Note: every value here is a machine-learned estimate of the named method's result; none was calculated or measured. Some random noise has been added.

Based on ML-estimated DFT-HSE06, the total binding energy (neutral cluster relative to all its separate neutral parts, positive if bound) for a monovacancy with two Sn and two N substituted in its first shell in diamond-cubic Ge (Fd-3m) is estimated at 4.5 eV.
For the P-on-Si substitution at the interface of Si(001) with an overlayer of Y2In (remark: an idealized interface), ML-estimated DFT-r2SCAN gives the segregation energy (minimum dopant energy over interface sites minus its energy within the semiconductor) as -1.05 eV.
Next is ε-TaN-structured TaN(11-20) covered first with 0.40 ML of S and then with Cu(111) (remark: this method has passed no lab check, and failed one on pairs that react), where ML-estimated r2SCAN+rVV10 puts the relaxed interfacial work of separation at 0.4 J m⁻².
In ML-estimated DFT-HSE06, the E<sub>bind</sub> (positive means attraction) for neutral defects associated with a nearest-neighbor Co<sub>Al</sub>–Ti<sub>i</sub> pair in alpha-alumina is 3.7 eV.
The entry for interstitial Cu at the Ti/SiGe(110) interface (remark: an idealized interface) records the ML-estimated DFT-r2SCAN bulk-to-interface transfer energy (dopant energy at the best interface site minus that in the semiconductor) as -1.4 eV.
